SrCo(PO$_3$)F$_2$ in P6$_3$, No. 173 by ML-r2SCAN+U → bulk modulus of elasticity 76 GPa
NaLi$_3$BaB$_6$O$_{12}$ in R-3, No. 148 by ML-r2SCAN meta-GGA → estimated band gap volume deformation potential -5.53 eV
GeN$_2$O$_6$ in R3, No. 146 by ML-r2SCAN shifted to the HSE06 gap → optical anisotropy Δn (589 nm) 0.149
Cu3Au(111) on MoN(10−11) (δ-MoN structure) by ML-r2SCAN+rVV10 (remark: this method failed a lab check) → contact angle (CA) 47 deg
Cs$_2$TeSF$_4$ in Cmcm, No. 63 by ML-r2SCAN meta-GGA → ratio of bulk modulus to shear modulus 2.40
Cd4PI5 in P3m1 by ML-r2SCAN+rVV10 → cohesive energy (E$_{coh}$) 2.14 eV per atom
K$_7$CN$_2$ in C2/m, No. 12 by ML-r2SCAN+rVV10 → total magnetic moment per atom 0.003 μB/atom
Ca$_2$Bi in Cmcm, No. 63 by ML-r2SCAN meta-GGA → imaginary part of the interband dielectric function at 1.5 eV 5.84
Cs3Y(VO4)2 in P21, Zr on Y's site by ML-HSE06 hybrid DFT (remark: further charges may be stable) → donor level (+1/0) below E$_c$ 1.00 eV
half-Heusler DyNiSb(110) on cubic MgAl$_2$O$_4$(110) by ML-r2SCAN+rVV10 → interface dipole 0.16 eV
FrAgPuS$_3$ in Pmn2$_1$, No. 31 by ML-r2SCAN + spin-orbit coupling → CB spin-splitting coefficient α 0.1601 eV Å
YCrIn$_3$As$_3$O$_{12}$ in P-1, No. 2 by ML-r2SCAN+U → sound velocity v$_T$ (shear mode) 2.58 km/s
Ti6In5Sn in C2/m by ML-r2SCAN meta-GGA → bare conduction-electron plasma energy E$_p$ 2.86 eV
Zr$_4$Ag$_3$Te$_{16}$Pd$_9$ in I4/m, No. 87 by ML-r2SCAN+rVV10 → imaginary part of the interband dielectric function at 0.75 eV 21.3
Ga$_2$GeS$_4$ in C2/m, No. 12 by ML-r2SCAN + spin-orbit coupling → CB spin splitting 0.0 meV
Re$_3$Fe$_2$C$_3$ in P6$_3$/mcm, No. 193 by ML-r2SCAN meta-GGA → maximum atomic magnetic moment μ$_{max}$ 2.28 Bohr magnetons